Machine-learning estimates, not calculations

* Sn(101) with a HfMo₂(110) overlayer: ML-predicted r²SCAN+rVV10 ideal work of separation (W_sep) 3.42 J/m2